{"formula": "tetragonal GaV7", "sg": "I4/mmm", "case": "(110) face", "xc": "ML-r2SCAN", "E_vac − E_F [eV]": 4.11}